# Estimates from a network trained on simulations for known or invented materials (not simulated directly)

When a-Al₁₈.₆Ge₁₄.₆Zr₃.₃O₆₃.₆ is calculated with ML-r2SCAN with HSE06's shift (remark: a learned potential made the glass; this method failed a lab check), the predicted E_Tauc is 4.89 eV.
When a-Nb₁₄.₃Al₇.₅Mg₇.₅La₆.₄O₆₄.₂ is calculated with ML-r2SCAN with HSE06's shift (remark: a learned potential made the glass; this method failed a lab check), the predicted E_Tauc is 4.55 eV.
We ran ML-r2SCAN with HSE06's shift on amorphous Al50Hf38B12 oxide (remark: a learned potential made the glass; this method failed a lab check) and found that its predicted E_Tauc is 5.85 eV.
We ran ML-r2SCAN with HSE06's shift on a-La₂₈.₅Hf₁₂.₈O₃₉.₃N₁₉.₄ (remark: a learned potential made the glass; this method failed a lab check) and found that its predicted E_Tauc is 3.21 eV.